Properties predicted by machine learning for real and hypothetical materials (not first-principles results):

- ZnHfGeO$_5$ (space group P2$_1$/m), (001) facet: ML-RPBE O adsorption energy (RPBE) 3.38 eV
- Nb2Te2Sb (space group P21/m): ML-r2SCAN shear modulus 43.4 GPa
- MgZnTe$_2$ (space group P$\bar{4}$m2): ML-r2SCAN+rVV10, quasi-harmonic to first order average linear CTE at 300 K (r2SCAN) 6.5 ppm/K
- glassy Si$_{0.59}$P$_{0.24}$Ti$_{0.12}$B$_{0.05}$O$_{2.095}$: ML-r2SCAN+rVV10 (remark: a learned potential made the glass) energy of formation -2.81 eV atom⁻¹
- Li$_8$Mn$_3$CuAs$_4$ (space group Cmce): ML-r2SCAN predicted band gap E$_g$ 0.20 eV
- cubic PtP$_2$(100) on top of cubic PbTiO$_3$(100): ML-r2SCAN+rVV10 with HSE06 band edges hole barrier from the film into the substrate 1.68 eV
- Ba$_4$Nb$_2$O$_9$ (space group C2/m), (001) facet: ML-r2SCAN surface energy 0.64 J/m²
- FeIrSi (space group Pnma), Ir–Fe exchange defect, charge: 0: ML-r2SCAN total energy change on exchanging the positions of two nearby atoms 0.66 eV
- B$_{28}$H$_{28}$IN$_6$Cl (space group Pm): ML-HSE06 predicted band gap E$_g$ 4.42 eV
- MgScMn$_4$Pt$_6$ (space group C2/m), (110) facet: ML-r2SCAN surface energy 1.80 J/m²
- orthorhombic perovskite YScO$_3$(100) on top of orthorhombic Sc$_2$S$_3$(001): ML-r2SCAN+rVV10 with HSE06 band edges hole barrier from the film into the substrate -1.69 eV
- MgScCoNi (space group F$\bar{4}$3m): ML-r2SCAN plasma frequency ω$_p$ 3.59 eV
- CsGaTlBi (space group F$\bar{4}$3m): ML-r2SCAN+rVV10 shear modulus 9.8 GPa
- ZnTe$_4$ (space group I4/mmm): ML-r2SCAN E$_f$ -0.03 eV atom⁻¹
- Ni$_2$CuZn$_4$ (space group I4/mmm): ML-r2SCAN B$_0$ 136 GPa
- AlB2-type ThNi$_2$(10$\bar{1}$0) on top of tetragonal ThOS(001): ML-r2SCAN+rVV10 with HSE06 band edges (remark: this method failed a lab check) Schottky barrier Φ$_n$ -0.15 eV